Estimates, from a fitted model

# ML-estimated energy gap [eV]; ML-estimated formation enthalpy [eV/atom]; ML-estimated atomic volume [Å³]; ML-estimated thermal conductivity [W m⁻¹ K⁻¹]
Ba₂Al₂GeSe₇ = 2.6, -1.40, 29.1, 0.75
NaInSn₃Se₈ = 1.6, -0.56, 27.6, 0.69
Nd₂BePt₂O₈ = 2.0, -2.30, 12.07, 3.30
Ge0.02Pb0.97Se0.98S0.03 = 0.24, -0.49, 28.6, 1.39
La₁.₈Gd₀.₂Zr₂O₅S₂ = 3.1, -3.46, 17.05, 2.28
K₂CuSbSe₄ = 1.4, -0.71, 29.0, 0.73
ZnAs₀.₈V₁.₂O₆ = 2.5, -1.94, 11.62, 2.99
LiY(TeO₃)₂ = 3.9, -2.06, 14.81, 1.47
AgH₃Se₂O₆ = 4.0, -0.81, 12.12, 0.92
Rb₂Ti₆O₁₃ (rubidium hexatitanate) = 3.3, -3.16, 13.01, 2.23
Al₀.₉In₀.₁N = 5.0, -1.47, 10.90, 18.9
LiB3P2S10 = 3.4, -0.55, 20.9, 2.58
Li2HgTe2 = 1.3, -0.73, 25.9, 0.80
Hg₃AsSe₄Cl = 2.2, -0.32, 26.4, 0.369
Ca₂Zn₀.₂B₁.₈₃Tb₀.₁₇S₅.₂ = 3.3, -1.44, 20.8, 1.51
Zn₀.₉₃Cd₀.₀₇Te = 2.2, -0.59, 28.4, 5.6
SrSe0.97S0.03 = 3.9, -2.35, 30.2, 6.1
KLaFe2O5 = 2.1, -2.39, 12.96, 4.20
CsY₃S₅ = 2.7, -2.28, 27.3, 1.60
AlCu₂LiO₄ = 1.9, -1.92, 9.63, 5.4
NaLiIn2GeS6 = 3.4, -0.91, 23.6, 1.67
Al₀.₉Ni₀.₁F₃ = 6.4, -3.71, 11.09, 7.1
CaS₀.₇Se₀.₃ = 4.2, -2.44, 23.9, 8.4
La0.04Sm1.96O3 = 5.0, -3.78, 15.54, 2.68
Cs₂SnI₅.₁₉Br₀.₈₁ = 1.3, -1.11, 43.5, 0.362
CsAgGeSe₃ = 1.9, -0.66, 31.1, 0.348
S₃ZnGe₂ = 2.0, -0.52, 21.2, 1.60
Cs₂PdBr₄ (cesium tetrabromopalladate(II)) = 1.9, -1.44, 41.8, 0.79
CsSnCl2.54Br0.46 (space group Pm-3m) = 2.6, -1.58, 34.6, 0.75
Mg₃Fe₄O₉ = 2.1, -2.26, 10.59, 9.5
Zn₃P = 1.2, -0.16, 18.01, 4.18
Eu₂Tl₃Cl₇ = 2.8, -1.94, 30.1, 0.68